Surrogate-model predictions

We ran ML-predicted r2SCAN on Pd migration by the interstitial mechanism in HfO2 (P21/c) (monoclinic, charge 0) and found that its migration barrier is 2.34 eV.

When the Ga-B pair (GaSi–BSi) in β-silicon carbide is calculated with ML-HSE06, the binding energy (positive if they attract) (B_Si(0) + Ga_Si(-1) → B_Si–Ga_Si(-1)) is 0.18 eV.

We ran estimated HSE06 on the Sr-Sb pair (SrHf–SbZr) in ordered Hf₀.₅Zr₀.₅O₂ (Pc, monoclinic) (modeled as an ordered alloy) (remark: shallow levels aren't counted) and found that its transition level above valence band (+1/-1) is 1.09 eV.

When the Li-Ag pair (LiGa–AgGa) in gallium nitride is calculated with surrogate HSE06, the binding energy (positive if they attract) (Ag_Ga(0) + Li_Ga(0) → Ag_Ga–Li_Ga(0)) is 1.19 eV.